Machine-learning estimates, not calculations

Zn(0001)/PtCoO2(11−20) stack | ML-r²SCAN+rVV10 (remark: this method has passed no lab check, and failed one on pairs that react) | work of separation (WoS): 2.2 J/m^2
Al(001) on VSi-ended V3Si(001) (A15 structure) | ML-r²SCAN+rVV10 (remark: this method has passed no lab check, and failed one on pairs that react) | work of separation (WoS): 3.19 J/m^2
Pt(111)/Ta-terminated TaB2(0001) stack | ML-r²SCAN+rVV10 (remark: this method has passed no lab check, and failed one on pairs that react) | work of separation (WoS): 6.02 J/m^2
cubic ScN(100) with an orthorhombic RuSb2(101) overlayer | ML-r²SCAN+rVV10 | work of interfacial separation: 0.89 J/m^2
cubic CsPbBr3(100) with a cubic LiGa(110) overlayer | ML-r²SCAN+rVV10 (remark: this method failed a lab check: work of separation) | work of interfacial separation: 0.78 J/m^2
Fm-3m GeTe(111) on R-3m RbDyO2(0001) | ML-r²SCAN+rVV10 | work of interfacial separation: 0.37 J/m^2
cubic ScS(100) with a cubic NiSi2(110) overlayer | ML-r²SCAN+rVV10 | work of interfacial separation: 1.53 J/m^2
hexagonal Zr(0001) with a cubic Rh2P(111) overlayer | ML-r²SCAN+rVV10 | work of interfacial separation: 3.84 J/m^2
cubic Pb(100) with an orthorhombic PtGe(011) overlayer | ML-r²SCAN+rVV10 | work of interfacial separation: 1.26 J/m^2
tetragonal LaOCl(001) with a cubic Ge(100) overlayer | ML-r²SCAN+rVV10 | work of interfacial separation: 0.4 J/m^2
cubic SnF3(100) with an orthorhombic Cr3C2(001) overlayer | ML-r²SCAN+rVV10 (remark: this method failed a lab check: work of separation) | work of interfacial separation: 1.11 J/m^2
Im-3m Mo(100) on P6/mmm ScB2(0001) | ML-r²SCAN+rVV10 | work of interfacial separation: 5.95 J/m^2
Fm-3m Rh(110) on C2/c YNbO4(010) | ML-r²SCAN+rVV10 (remark: this method failed a lab check: work of separation) | work of interfacial separation: 1.09 J/m^2
orthorhombic SiSe2(010) with a cubic ZnCr2O4(100) overlayer | ML-r²SCAN+rVV10 | work of interfacial separation: 0.73 J/m^2
AgMg(110) on Sr-ended SrSnO3(010) (orthorhombic perovskite structure) | ML-r²SCAN+rVV10 (remark: this method failed a lab check: a work of adhesion's change between two substrates) | work of separation (WoS): 1.04 J/m^2
P63/mmc WS2(0001) on P213 FeSi(110) | ML-r²SCAN+rVV10 | work of interfacial separation: 0.4 J/m^2
Fd-3m HfW2(111) on Pm-3m HoTl(111) | ML-r²SCAN+rVV10 | work of interfacial separation: 3.98 J/m^2
Fm-3m Pb(100) on Amm2 BaTiO3(010) | ML-r²SCAN+rVV10 (remark: this method failed a lab check: work of separation) | work of interfacial separation: 0.48 J/m^2
tetragonal W5Si3(110) with a hexagonal Os(0001) overlayer | ML-r²SCAN+rVV10 | work of interfacial separation: 5.95 J/m^2
Tl(0001)/ZrN(001) stack | ML-r²SCAN+rVV10 (remark: this method has passed no lab check, and failed one on pairs that react) | work of separation (WoS): 1.17 J/m^2
Pm-3m TmAu(110) on P63/mmc BaAgP(10-10) | ML-r²SCAN+rVV10 (remark: this method failed a lab check: work of separation) | work of interfacial separation: 1.31 J/m^2
orthorhombic YFeO3(110) with a rhombohedral Al2O3(01-12) overlayer | ML-r²SCAN+rVV10 | work of interfacial separation: 2.41 J/m^2
orthorhombic ScAlO3(001) with a rhombohedral LaAlO3(11-20) overlayer | ML-r²SCAN+rVV10 | work of interfacial separation: 3.51 J/m^2
La(111)/LiNbO3(11−20) stack | ML-r²SCAN+rVV10 (remark: this method failed a lab check: a work of adhesion's change between two substrates) | work of separation (WoS): 1.9 J/m^2